ML-r2SCAN meta-GGA gives Cd₃Mo deposited on Al₂O₃ (remark: a learned potential made the glass; this method failed a lab check) an effective metal work function of 3.89 eV. ML-r2SCAN+U predicts that rhombohedral Ca₃Ir₂Mo₂O₁₂ (R3m, rhombohedral) has a valence-band hole effective mass of 2.35 m0. an ML model of a dielectric-dependent hybrid + SOC gives K0.5Na0.5TaO3/LaAl0.5Y0.5O3 on SrTiO3(001) (remark: this method failed a lab check) a conduction-band edge of the second layer above that of the first layer of 2.94 eV. ML-HSE06 hybrid DFT predicts that orthorhombic RbAl₂₃O₃₄ (Amm2, orthorhombic) has an ε_inf of 2.73. an ML model of the study of a defect (r2SCAN+rVV10, against HSE06's band edges) gives Sn_Sb in orthorhombic SbAsS₃ (Pnma, orthorhombic) (remark: further charges may be stable) an energy of formation of the defect with the Fermi energy at the gap centre, in the growth limit that favours it of 0.31 eV. ML-HSE06 hybrid DFT gives TbH2Cl (R-3m) an ε_inf of 4.73. ML-r2SCAN meta-GGA predicts that rhombohedral Ru₃Ge₂ (R3̄m, rhombohedral) (remark: without LO-TO splitting) has a highest phonon wavenumber at q = 0 (without LO–TO splitting) of 271 cm-1. ML-r2SCAN and r2SCAN+rVV10 gives tetragonal Be₂NF (P4̄m2, tetragonal) an ε_inf of 3.19. ML-r2SCANh predicts that tetragonal HoEr₃Mg₃ZnSi₂O₁₄ (P4̄2₁m, tetragonal) has a low-frequency dielectric constant of 13.7. ML-r2SCAN+rVV10 predicts that tetragonal CaGaAlTe₄ (P4/nbm, tetragonal) has a bulk modulus B0 of 30.3 GPa. ML-r2SCAN+rVV10 with HSE06 band edges gives Rh(111) on a BiOCl(001) substrate an electron barrier height of 0.05 eV. an ML model of a dielectric-dependent hybrid + SOC predicts that the β-Al₀.₂₅In₀.₅Ga₁.₂₅O₃–β-AlIn₀.₅Ga₀.₅O₃ heterointerface, pseudomorphic on β-In₀.₂₅Ga₁.₇₅O₃(010) (remark: this method failed a lab check) has a valence-band edge of the first layer above that of the second layer of 0.18 eV. ML-r2SCAN meta-GGA gives monoclinic Ti₃Te₄Mo₂C₉ (C2/m, monoclinic) (remark: without LO-TO splitting) a highest phonon wavenumber at q = 0 (without LO–TO splitting) of 1265 cm-1. ML-r2SCAN meta-GGA predicts that hexagonal Ba₁₀Ge₇O₃ (P6̄m2, hexagonal) has an estimated electronic band gap of 0.00 eV. ML-r2SCAN+rVV10 gives monolayer WS2 on Mo(110) a rigid work of separation of 1.61 J/m^2. ML-r2SCAN+rVV10 with HSE06 band edges predicts that the PrOCl(001) [P4/nmm]/InP(110) [F4̄3m] heterojunction, fit 2 (remark: 4f levels left out) has a valence-band edge of the film above that of the substrate of -2.46 eV.